Properties predicted by machine learning for known or invented materials (not simulated directly):

| Compound | Symmetry | Method | Conduction-electron spin splitting [meV] |
|---|---|---|---|
| SnCaSe2 | Pmn21 | ML-r2SCAN + spin-orbit coupling | 106 |
| C4H10Cl4HfTe2 | P-1 | ML-r2SCAN + spin-orbit coupling | 0 |
| C24H37AuF4O10 | P-1 | ML-r2SCAN + spin-orbit coupling | 0 |
| Y4GeI7Cl | I41/amd | ML-r2SCAN + spin-orbit coupling | 0 |
| Pt2H13NO12Se2U | P-1 | ML-r2SCAN + spin-orbit coupling | 0 |
| Ag2AsS3 | P212121 | ML-r2SCAN + spin-orbit coupling | 4 |
| K2MoBr4O14 | C2/c | ML-r2SCAN + spin-orbit coupling | 0 |
| CrCaSr2O6 | Fm-3m | ML-r2SCAN + spin-orbit coupling | 0 |